Estimates for ideal, clean interfaces

ZrO2(001) (tetragonal zirconia structure) with a Sr(001) overlayer by surrogate r2SCAN+rVV10 (remark: this method failed a lab check: a work of adhesion's change between two substrates) => work of separation 1.17 J m⁻²
ZrSiS(001) [P4/nmm] deposited on Ta2Ni(110) [I4/mcm] by surrogate r2SCAN+rVV10 => work of separation 2.92 J m⁻²